ordered Zn0.5Hg0.5InAgS3 (space group R3, #146) | ML-r2SCAN and r2SCAN+rVV10 | linear birefringence 0.022
Pr3Sb5O12 (space group I-43m, #217) | ML-HSE06 | linear birefringence 0.000
GdBi2O4Cl (space group P4/mmm, #123) | ML-r2SCAN and HSE06 | linear birefringence 0.150
Li2Be3ZnCoSe6 (space group P1) | ML-r2SCAN | linear birefringence 0.050
barium hafnium telluride (Ba3Hf2Te7) (space group I4/mmm, #139) | ML-HSE06 | linear birefringence 0.147
Ag2AlBS4 (space group I-4) | ML-r2SCAN | linear birefringence 0.092
ordered Ba0.25Ca0.75MnO3 (space group P-6m2, #187) | ML-HSE06 | linear birefringence 0.312
ordered Sr0.5Ca1.5HoBiO6 (space group P2_1/c, #14) | ML-HSE06 | linear birefringence 0.019